# Machine-learning estimates for known or invented materials

With ML-r2SCAN meta-GGA, we obtain for La3MgInS7 (P63) (at 300 K) a lattice contribution to thermal conductivity in the isotopically pure limit of 1.55 W/(m K).